At the ML-r2SCAN+rVV10 level, tantalum borate (110) [I41/amd] on top of BaAu2P4(001) [Fddd] (remark: this method failed a lab check) shows a work per unit area to separate the interface into two free surfaces of 0.70 J/m².
At the ML-HSE06 level, triclinic Ca4MnAs4 in P-1, No. 2 shows an estimated band-gap energy of 0.06 eV.
According to ML-r2SCAN, rhombohedral Nb15Se19 in R-3c, No. 167 has a rigidity modulus of 56 GPa.
At the ML-r2SCAN+rVV10 with HSE06 band edges level, the indium(101)/yttrium tantalate (−111) interface shows a Schottky barrier height for electrons of 1.38 eV.
According to ML-r2SCAN with HSE06 band edges, a native Ag interstitial in trigonal AgScSe2 in P3m1, No. 156 (in the growth limit that most favours this defect) (remark: further charges may be stable) has a midgap formation energy of 0.79 eV.
At the ML-HSE06 level, a C substitutional on O in tetragonal SrO (strontia) in P4/nmm, No. 129 (remark: further charges may be stable) shows a (-1/0) acceptor level above the valence band of 3.17 eV.
According to ML-r2SCAN, orthorhombic Mn3Nb5B6Mo2W6 in Cmcm, No. 63 has an estimated band-gap energy of 0.00 eV.
At the ML-r2SCAN level, the (301) surface plane of tetragonal Ca11Sr4MgO16 in I4/mmm, No. 139 shows a surface energy γ of 0.76 J/m².
According to ML-r2SCAN+rVV10, rhodium(111)/monolayer tin disulfide has an energy per unit area to separate the interface into unrelaxed slabs of 3.16 J/m².
At the ML-r2SCAN level, tetragonal Ba2Rh4AgSb3 in P-4m2, No. 115 shows a rigidity modulus of 28.7 GPa.
At the ML-r2SCAN+rVV10 level, the (001) surface plane of orthorhombic Rb2AgNbS4 in Fddd, No. 70 (from the bulk band edges) shows an IP of 4.96 eV.
At the ML-r2SCAN+rVV10 with HSE06 band edges level, a dimolybdenum carbide (111) [Pbcn]/Ga2AsP(112) [P-4m2] [zincblende (110)] stack (remark: this method failed a lab check) shows a Schottky barrier height for electrons of 1.03 eV.
At the ML-PBEsol+SOC level, Nb7Co6 mu phase shows a room-temperature resistivity of 116 μΩ-cm.
According to an ML model of the study of adsorption in HSE06 (starting from r2SCAN's structures), the (20-1) surface plane of monoclinic Sc3RuSi3 in C2/m, No. 12 has a HSE06 adsorption energy of O of -1.73 eV.
At the ML-r2SCAN level, Ca2TmSn3 in P3m1 shows an incompressibility of 46.4 GPa.
According to ML-r2SCAN, a-Al2O3 with a crystalline scandium metal gate, interfacial oxygen 2 nm⁻² (remark: a learned potential made the glass) has a work per unit area to separate the interface without relaxation of 4.30 J/m².